Estimates, from a fitted model

Columns: ML-estimated band gap [electronvolts]; ML-estimated volume per atom [Å³/atom]
Zn4GeSb2P2: 0.85, 21.8
RbBr0.92Cl0.08: 6.99, 40.3
Sr3.2Ba0.8Bi2O: 0.79, 32.2
SrTiTe2S4Mo: 0.75, 24.8
Zr0.3Sn0.7Se2O8: 4.10, 14.61
BiNaSeS: 0.81, 25.2
Li2CsSb: 1.40, 30.4
As0.76N0.24: 1.03, 19.56
Ag2Cu2S4Sn: 1.22, 20.4
Al2Cd2S5: 3.36, 21.4
BaCd2N2: 0.96, 17.57
Na3Nb2AuSe2O14: 2.94, 14.31
B14LiRh: 1.75, 7.92
WMgSr2Se6: 1.30, 25.9
AgCdYb2IO4: 2.73, 16.51
Cu2CdGeS2.07Se1.93: 1.70, 21.3